Q: What does ML-r2SCAN+U give for MnGaNbO6 (P4_2nm)?
A: The elastic tensor component C44 is 117.8 GPa.

Task: estimate the ML-r2SCAN+rVV10 result for Ba3Zr2S7 (C2/m).
Answer: elastic tensor component C44 24.8 GPa

Task: estimate the ML-r2SCAN+rVV10 result for Ac6IrBi2 (P-62m).
Answer: elastic tensor component C44 26.0 GPa

Task: estimate the ML-r²SCAN result for Y2Ni(CN)4 (P21/c).
Answer: elastic tensor component C44 35.5 GPa

Q: What does ML-r2SCAN+rVV10 give for NaH17C10N4O12 (P21)?
A: The elastic tensor component C44 is 8.2 GPa.

Task: estimate the ML-r²SCAN result for Pd3GeSe3S (Cm).
Answer: elastic tensor component C44 25.2 GPa

Task: estimate the ML-r2SCAN+rVV10 result for C4H18CaN2O8 (C2/c).
Answer: elastic tensor component C44 9.7 GPa

Q: What does ML-r²SCAN give for BaRh2O4 (Pmmn)?
A: The elastic tensor component C44 is 36.0 GPa.

Q: What does ML-r²SCAN give for La3Ni3Ge7 (Amm2)?
A: The elastic tensor component C44 is 61.3 GPa.

Task: estimate the ML-r2SCAN+rVV10 and r2SCAN result for MgHg4Se5 (I-4).
Answer: elastic tensor component C44 19.3 GPa

Q: What does ML-r²SCAN give for Ba6Mg9Sn12Pd2 (P-1)?
A: The elastic tensor component C44 is 26.4 GPa.

Q: What does ML-r²SCAN give for Mn2Co2AuPdGa2 (P-4m2)?
A: The elastic tensor component C44 is 99.1 GPa.

Task: estimate the ML-r²SCAN result for Lu3Ni3Bi4 (Imm2).
Answer: elastic tensor component C44 31.5 GPa

Task: estimate the ML-r²SCAN result for LaMgSc5Cu4Pd17 (Amm2).
Answer: elastic tensor component C44 52.8 GPa

Q: What does ML-r²SCAN give for MnCo3Si4 (R3)?
A: The elastic tensor component C44 is 134.1 GPa.

Task: estimate the ML-r²SCAN result for Nb3Mo3AuSn (R3).
Answer: elastic tensor component C44 71.1 GPa

Q: What does ML-r2SCAN+rVV10 give for Tl3UPu3S8 (R-3m)?
A: The elastic tensor component C44 is 17.7 GPa.

Task: estimate the ML-r²SCAN result for V6TiSb (Cmmm).
Answer: elastic tensor component C44 61.0 GPa

Q: What does ML-r2SCAN+rVV10 give for BiSbTe3 (R3m)?
A: The elastic tensor component C44 is 19.5 GPa.

Task: estimate the ML-r2SCAN+rVV10 result for RaSnTe2 (P4/nmm).
Answer: elastic tensor component C44 5.7 GPa

Q: What does ML-r²SCAN give for Sc2MoCo3 (C2/m)?
A: The elastic tensor component C44 is 52.1 GPa.

Q: What does ML-r²SCAN give for FeRu2Zn9 (P4/mmm)?
A: The elastic tensor component C44 is 91.5 GPa.

Q: What does ML-r²SCAN give for LuMn4Al8 (I4/mmm)?
A: The elastic tensor component C44 is 76.5 GPa.

Task: estimate the ML-r²SCAN result for Ca3Pr9ZnCo12Sn3 (Pm).
Answer: elastic tensor component C44 27.3 GPa